According to ML-r²SCAN+rVV10, the BiCTi₂ (001) surface (space group #1) has a workfunction of 4.6 eV. According to ML-HSE06, non-crystalline Ge₀.₀₆As₀.₀₆Sb₀.₃₁Se₀.₅₇ (remark: a learned potential made the glass) has a predicted band gap (tail states excluded) of 1.9 eV. At the ML-r²SCAN with HSE06 band edges level, Fe at the Sr position in BaO₄Sr₃ (space group #65) (remark: further charges may be stable) shows a transition level ε(0/+1) measured from the VBM of 2.3 eV. According to ML-r²SCAN+rVV10, non-crystalline Ta₀.₅₇Ti₀.₂₈Nb₀.₁₅O₂.₃₆ (remark: a learned potential made the glass) has a Young's modulus (Y) of 93 GPa. According to ML-HSE06 with spin–orbit coupling, In0.1875Al0.25Ga0.5625As/In0.1875Al0.8125As0.9375Sb0.0625 on GaAs(001) (remark: this method failed a lab check) has a barrier height for electrons going from In₀.₁₈₇₅Al₀.₂₅Ga₀.₅₆₂₅As to In₀.₁₈₇₅Al₀.₈₁₂₅As₀.₉₃₇₅Sb₀.₀₆₂₅ of 0.1 eV. At the ML-r²SCAN+D3 level, non-crystalline Ga₀.₁₆Sb₀.₂₇Te₀.₅₇ (remark: a learned potential made the glass) shows a formation energy per atom of -0.1 eV/atom. At the ML-HSE06 with spin–orbit coupling level, Hg0.5Zn0.5S0.0625Se0.9375/Zn0.25Mg0.75Se0.75Te0.25 on InP(110) (remark: this method failed a lab check) shows a barrier height for holes going from Hg₀.₅Zn₀.₅S₀.₀₆₂₅Se₀.₉₃₇₅ to Zn₀.₂₅Mg₀.₇₅Se₀.₇₅Te₀.₂₅ of 0.3 eV. At the ML-r²SCAN with HSE06 band edges level, PtAl₂ on top of AlGaSb₂(110) (remark: this method failed a lab check) shows an electron barrier height of 0.4 eV. At the ML model of a dielectric-dependent hybrid with spin–orbit coupling level, the Y₀.₅Bi₀.₅ScO₃/LaScO₃ interface, strained to Sr₀.₅Pb₀.₅HfO₃ (001) (remark: this method failed a lab check) shows a barrier height for holes going from Y₀.₅Bi₀.₅ScO₃ to LaScO₃ of 0.8 eV. According to ML-r²SCAN+rVV10, non-crystalline Ge₀.₂As₀.₁₇Sb₀.₃₂Te₀.₃₁ (remark: a learned potential made the glass) has a Young's modulus (Y) of 29 GPa. At the ML-r²SCAN level, CaS3O9 (space group P21) shows a hole effective mass m_p* of 19 m0. At the ML-r²SCAN level, Ca₂Hf₃₅N₄₀Ti₃ (space group #12) shows a bulk modulus K of 264 GPa.